NbS2Sc4Se (space group P2/m, monoclinic)
functional: ML-r²SCAN
interband ε2 at 3 eV: 8.4

B8CrFe6Sn3V7 (space group Imm2, orthorhombic)
functional: ML-r²SCAN
interband ε2 at 0.5 eV: 60